Within ML-r2SCAN+rVV10 with HSE06 band edges, Fm-3m Co(111) on Pnma LaAsTe(001) (remark: this method failed a lab check) is found to have an electron injection barrier of 0.01 eV. Within ML-r2SCAN with HSE06's shift, amorphous Zn0.4Hf0.34Si0.26O1.6 (remark: a learned potential made the glass; this method failed a lab check) is found to have a predicted Tauc gap of 4.79 eV. Within ML-HSE06 hybrid DFT, LaSc(SbO4)2 (P-3m1) is found to have a predicted bandgap of 4.49 eV. Within ML-r2SCAN meta-GGA, the (21-34) surface of ZnScO (R-3) is found to have a work function φ of 3.14 eV. Within ML-r2SCAN meta-GGA, Sc2HfSe5 (Cmcm) is found to have a bulk modulus K of 47.4 GPa. the Pt2Zn5Al(210) surface (P4/mmm) was studied in an ML model of the study of adsorption in HSE06 (starting from r2SCAN's structures), where its H adsorption energy (HSE06) equals -0.25 eV. Within ML-r2SCAN+rVV10, a cubic LuMg(100)/tetragonal InGaSb2(100) [zincblende (110)] junction (remark: this method failed a lab check) is found to have a work of separation of 2.29 J/m^2. Within ML-r2SCAN+rVV10 with HSE06 band edges, the cubic ZrMo2(100)/β-Zr2N2S(10-10) contact (remark: this method failed a lab check) is found to have an electron injection barrier of 0.06 eV. Li3B2C6 (Fmm2) was studied in ML-r2SCAN meta-GGA, where its plasma energy ħω_p equals 4.53 eV. Within ML-HSE06 hybrid DFT, Rb2V3CoF12 (C2/m) is found to have a predicted bandgap of 0.78 eV. the ZrMgSe4(114) surface (I4_1/a) (from the bulk band edges) was studied in ML-HSE06 hybrid DFT, where its ionization potential equals 5.91 eV. Within ML-r2SCAN+rVV10, the (1-11) surface of NaLa3Y3Al3Se14 (P1) is found to have a surface formation energy of 0.72 J/m^2. Within ML-r2SCAN meta-GGA, the (0001) surface of ZrNb8 (R-3) is found to have a work function φ of 3.56 eV. Ba5Bi2Te2S6 (P-3m1) was studied in ML-r2SCAN+rVV10, where its electron band mass equals 0.30 mₑ. Within ML-r2SCAN with HSE06 band edges, P on S's site in InCuPtS3 (P212121) (remark: further charges may be stable) is found to have a (0/-1) charge transition level above the VBM of 0.25 eV. Within ML-r2SCAN meta-GGA, TbHf2Mn3Ga4 (P-6) is found to have a G of 64 GPa. Ir(001) on PbWO4(001) (scheelite structure) was studied in ML-r2SCAN+rVV10 with HSE06 band edges, where its electron injection barrier equals 2.06 eV. Within ML-r2SCAN meta-GGA, Hf2Ti2AsC2 (Cmcm) is found to have a plasma energy ħω_p of 3.04 eV. La3Ni2Rh (P-3m1) was studied in ML-r2SCAN meta-GGA, where its bulk modulus K equals 68 GPa. Si15H10ClNO4P (P-1) was studied in ML-r2SCAN+rVV10, where its hole effective mass m_h* equals 2.56 mₑ. Within ML-r2SCAN meta-GGA, Na5Zn4Cd6Ga5S20 (P2_1) is found to have an electron band mass of 0.253 mₑ. Within ML-r2SCAN meta-GGA, the Sc4SnS3(114) surface (I4/mmm) is found to have a work function φ of 3.35 eV. amorphous Ge9S9Se28Te54 was studied in ML-r2SCAN+rVV10 (remark: a learned potential made the glass), where its formation energy E_f equals 0.04 eV atom⁻¹. Within ML-r2SCAN meta-GGA, the WTc2Si(041) surface (Cmcm) is found to have a work function φ of 4.68 eV.